Machine-learning estimates, not calculations

HfGeTe4(010) covered by GaP(110) by ML-r2SCAN+rVV10 → work of separation 0.3 J/m²
Bi4Se3(0001) covered by LaCd(111) by ML-r2SCAN+rVV10 → work of separation 2.6 J/m²
NbGe2(10-10) covered by Ti2Se(100) by ML-r2SCAN+rVV10 → work of separation 3.2 J/m²
Ba2PCl(01-12) covered by HfS2(0001) by ML-r2SCAN+rVV10 → work of separation 0.6 J/m²